Approximate values: calculated results with some random noise added.

For a substitutional arsenic dopant at the a-Ti0.50(Si,Ge)0.50-on-Si0.5Ge0.5 contact (wide sample 2, atomic layer 5, Si site 1, neighbouring atoms: 1 Ge and 3 Si), the change in electron Schottky barrier height at the approximate HSE06 + SOC level of theory is -0.61 eV.
The value we adopt for the approximate r2SCAN (VASP, relaxed, k points: 4) change in electron Schottky barrier height of Al for Si in plane 4 (site 1, with 4 Si as neighbours) at a contact of amorphous Ti0.50Si0.50 on Si, sample 14 is 0.54 eV.
The approximate r2SCAN (VASP, relaxed, force limit: 0.01) value of the change in electron Schottky barrier height for the aluminum dopant replacing silicon at site 1 of atomic plane 4 (coordinated by 4 Si) at the interface between silicon and amorphous Mo0.33Si0.67, sample 3 is about 0.34 eV.
Approximate HSE06 + SOC puts the change in electron Schottky barrier height for As_Si in the film at the a-Co0.50Si0.50/Si interface (sample 1, site 2, neighbors: 4 Co, 2 Si) at about 0.0 eV.
Our approximate r2SCAN (VASP, relaxed, cells: 4) estimate of the change in electron Schottky barrier height for substitutional C on Si site 1 (2 Ge and 2 Si neighbors) in layer 4 of the a-Ti0.62(Si,Ge)0.38/Si0.5Ge0.5 interface (sample 1) is 0.0 eV.
We consider a-Ti0.62(Si,Ge)0.38/Si0.5Ge0.5 contact sample #3 with Si-site Ga (plane 1, site #1, neighbors 3 × Ti, 2 × Ge, 1 × Si), for which the approximate r2SCAN (Ansatz, on VASP's structure) change in electron Schottky barrier height is about 0.1 eV.
Using approximate HSE06 + SOC, we find that the change in electron Schottky barrier height for interstitial P in the amorphous film of an a-Zr0.50Si0.50/Si contact (site 2, 3 Zr and 3 Si neighbors, sample 2) is 0.16 eV.
Checked the approximate r2SCAN (VASP, relaxed) change in electron Schottky barrier height for the boron dopant replacing silicon at site 1 of atomic plane 1 (coordinated by 4 Si) at the interface between silicon and amorphous Ni0.50Si0.50, sample 3 and got 0.0 eV.
The approximate HSE06 + SOC change in electron Schottky barrier height for B for Si in plane 2 (site 2, with 4 Si as neighbours) at a contact of amorphous Ni0.50Si0.50 on Si, sample 3 is about 0.26 eV.
With exchange and correlation described by approximate r2SCAN (VASP, relaxed, spin orbit: False), the change in electron Schottky barrier height for Sn for Si in the film (site 9, with 7 Ti and 2 Si as neighbours) at a contact of amorphous Ti0.62Si0.38 on Si, sample 3 is 0.45 eV.
The change in electron Schottky barrier height for the phosphorus dopant replacing silicon at site 2 of atomic plane 2 (coordinated by 4 Si) at the interface between silicon and amorphous Ni0.50Si0.50, sample 2, according to approximate r2SCAN (VASP, unrelaxed, cells: 4), is -0.53 eV.
This section concerns the Sb dopant occupying Si site 6 in the film of an a-Ti0.50(Si,Ge)0.50-on-Si0.5Ge0.5 contact (coordination 4 Ti + 1 Ge + 1 Si, sample 12), whose change in electron Schottky barrier height in approximate r2SCAN (VASP, relaxed) is 0.02 eV.
Here the change in electron Schottky barrier height for the selenium dopant replacing silicon at site 1 of atomic plane 2 (coordinated by 4 Si) at the interface between silicon and amorphous Ti0.50Si0.50, sample 19 is given by approximate r2SCAN (Ansatz, unrelaxed) as -0.40 eV.
The short answer is that the approximate HSE06 (VASP, unrelaxed, k points: 2) change in electron Schottky barrier height for Ga for Si in plane 1 (site 2, with 1 Ti, 2 Ge and 2 Si as neighbours) at a contact of amorphous Ti0.33(Si,Ge)0.67 on Si0.5Ge0.5, sample 2 is 0.32 eV.
As for P for Si in plane 3 (site 1, with 3 Ge and 1 Si as neighbours) at a contact of amorphous Ti0.50(Si,Ge)0.50 on Si0.5Ge0.5, sample 7, the change in electron Schottky barrier height with approximate r2SCAN (VASP, relaxed, k points: 4) comes out at about -0.72 eV.
